Crystal; Symmetry; Case; Method; Remark; Result
Mg5Si2Se7S2; No. 8; evaluated at temperature T = 300 K; ML-r2SCAN+rVV10; -; lattice component of thermal diffusivity 1.46 mm²/s
Ca6Ta5Sb2; No. 12; -; ML-r2SCAN meta-GGA; -; T_vis of a 10 nm film 31.7 %
Ni2Pd5Cu4Au; No. 164; -; ML-r2SCAN meta-GGA; -; site magnetic moment (max.) 1.02 μ_B
SmCuGe; P63/mmc; -; ML-r2SCAN meta-GGA; -; C13 63 GPa
Sc2Au8Zr; Immm; -; ML-r2SCAN meta-GGA; -; absorption cross section per unit volume of a small sphere in water from 400 to 700 nm 17.1 μm²/μm³
Li2Ga4Ge3Sb2S8; No. 164; -; ML-r2SCAN+rVV10 and r2SCAN; -; mean longitudinal optical phonon energy 35.2 meV
AcTaCr2IrO10; No. 2; -; ML-r2SCAN+U shifted to the HSE06 gap; -; Δn (long-wavelength limit) 0.67
Sc3Ga3Ge4B; C2/m; -; ML-r2SCAN meta-GGA; -; mass per unit volume 5.60 g/cm³
SiIr2Al; No. 40; -; ML-r2SCAN meta-GGA; -; interband part of Im ε(ω) at a photon energy of 0.75 eV 22.7
Ba3(NO)2(AsO4)4; No. 2; -; ML-r2SCAN meta-GGA; -; C33 64 GPa
Ag2HgBr4; Fdd2; -; ML-r2SCAN meta-GGA; -; r2SCAN band gap without spin-orbit coupling 1.28 eV
Nb2V3Ni; No. 194; -; ML-r2SCAN meta-GGA; -; atomisation energy per atom including spin-orbit effects 5.36 eV per atom
CdSbBr; Cmcm; -; ML-r2SCAN meta-GGA; -; crystal binding energy relative to isolated atoms 2.19 eV per atom
LaSn3/AlN(0001); -; -; ML-r2SCAN with HSE06 band edges; this method failed a lab check; Schottky barrier height for holes 3.38 eV
Sr7IrPd15Pt7Rh6; C2/m; -; ML-r2SCAN meta-GGA; -; resistivity–mean free path product along the best axis 14.0 ×10⁻¹⁶ Ω m²
Cu2MgSnS4; Cc; (101) surface, from the bulk band edges; ML-HSE06 hybrid DFT; -; EA 4.58 eV